Crystal	Space group	Theory	E_f [eV atom⁻¹]
cubic In3Au intermetallic	Pm-3n	ML-LAK	-0.12